Estimates, from a fitted model

For each compound: ML-estimated thermal conductivity λ [W/(m K)]; ML-estimated volume per atom [Å³]; ML-estimated Debye temperature Θ_D [kelvins]; ML-estimated bulk modulus [GPa]
MoBiSSe: 3.37 22.3 175 59
Bi3Cr5O12: 3.12 12.09 421 125
RbTb2SmP2S10: 0.83 23.8 258 39.7
PrSc0.589Y0.361Sb: 4.89 27.8 242 64
SmRu4Bi12: 1.83 26.0 168 80
Si3N3.51P0.2O0.22: 25.3 11.45 897 210
Cd0.82Mn0.18Te: 1.75 32.9 154 39.0
Na2PtS2: 1.92 20.2 230 43.5
K2SiAs2: 1.75 29.4 202 21.8
InAs0.26Sb0.74: 6.2 32.5 215 49.9
SiCd8C3: 4.14 17.49 253 86
In2NiTe4: 1.45 30.3 167 28.8
BeAg2SnSe4 (space group I222): 0.60 23.9 197 49.8
CuCr1.58Sn0.42S4: 1.63 17.73 323 88
Pb0.81Sn0.19S: 0.70 25.8 201 45.2
LiY0.48Lu0.52F4: 4.16 11.79 387 85
Zr0.93Y0.07O1.926: 3.90 11.56 556 185
As2Pd3 (space group No. 62): 13.6 15.74 219 134
RbCo3IBr6: 0.83 30.0 129 13.0
CrInSe3 (space group No. 62): 1.65 23.0 215 44.7
CaZn5S6: 2.48 20.7 317 68
LiY0.1Lu0.9F4: 4.04 11.63 363 86
P2Mn3BaF2O8: 1.85 12.94 432 90
KLi3La4S8: 1.53 23.8 292 46.5
Ba2HoNbO6 (barium holmium niobate): 3.00 14.98 440 148
Zr3S4Br: 7.3 21.2 297 58
CrSe3: 2.48 21.0 228 39.7
SrCoO2: 3.43 14.47 362 97
Eu2IrO4 (space group No. 142): 3.41 13.58 315 160
Al2Si2O7: 9.7 10.62 805 163
Cu3VS3.9Se0.1 (space group No. 215): 4.19 19.50 303 47.6
Dy3SbS7 (space group No. 225): 0.81 21.9 275 66